Estimates from a network trained on simulations (not calculations):

We ran ML-r²SCAN+U on cubic CdCo3Ti4O12 (space group Im-3) and found that its energy of the lowest non-ferromagnetic order relative to the ferromagnetic state is -5 meV per magnetic atom.

We ran ML-r²SCAN+rVV10 shifted to the HSE06 gap on orthorhombic K2PuTaBr10 (space group Pbcn) and found that its photon energy at which the direct absorption coefficient reaches 1 μm⁻¹ is 2.49 eV.